Surrogate-model predictions

crystal & theory & remark & work of separation [J/m2] \\
\hline
C2/m AlNbO4(001) covered by I4/mmm TiH2(101) & surrogate r2SCAN+rVV10 & this method failed a lab check: work of separation & 1.1 \\
F-43m HoNiSb(110) covered by P6_3/mmc Pt2B(0001) & surrogate r2SCAN+rVV10 & this method failed a lab check: work of separation & 2.93 \\
P4/nmm SrHCl(001) covered by Cmc2_1 Bi2SiO5(110) & surrogate r2SCAN+rVV10 & - & 0.25 \\
I-42d CaGeN2(001) covered by Fm-3m YH2(110) & surrogate r2SCAN+rVV10 & this method failed a lab check: work of separation & 2.01 \\
C2/m As2Te3(100) covered by P4/mmm CoPt(100) & surrogate r2SCAN+rVV10 & this method failed a lab check: work of separation & 2.42 \\
P4/mmm Ba2Nb5O9(001) on P63/mmc V2AlC(0001) & surrogate r2SCAN+rVV10 & - & 2.34 \\
Fm-3m Pt(100) covered by P6_3/mmc CuS(0001) & surrogate r2SCAN+rVV10 & - & 2.28 \\
Cmcm Pd3S(110) on P-3m1 Sm2O2S(01-11) & surrogate r2SCAN+rVV10 & this method failed a lab check: work of separation & 1.23 \\
Ni(001) on a NaTaO3(010) substrate & surrogate r2SCAN+rVV10 & this method failed a lab check: a work of adhesion's change between two substrates & 0.82 \\
C2/m CuNbO3(110) covered by F-43m ScAuSn(100) & surrogate r2SCAN+rVV10 & - & 1.51 \\
Cu3Au(111) on a B-terminated Ta2B(001) substrate & surrogate r2SCAN+rVV10 & this method has passed no lab check, and failed one on pairs that react & 3.41 \\
I4/m CsAgO(101) covered by Pm-3m BaNbO3(111) & surrogate r2SCAN+rVV10 & this method failed a lab check: work of separation & 0.9 \\
Pn-3m Ag2O(110) covered by P4/mmm K2PtCl4(001) & surrogate r2SCAN+rVV10 & - & 0.85 \\
P42/mnm MgF2(110) on I41/a SrZnF4(101) & surrogate r2SCAN+rVV10 & - & 0.97 \\
P6_3/mmc Mg(0001) covered by Cmcm FeAl6(111) & surrogate r2SCAN+rVV10 & - & 1.5 \\
Sr(001) on a B-terminated YB2(0001) substrate & surrogate r2SCAN+rVV10 & this method has passed no lab check, and failed one on pairs that react & 2.9 \\